{"compound": "Mn2CoZnO4 (101)", "space_group": "I-42m", "method": "ML-r²SCAN+U", "ionization energy [eV]": 4.58}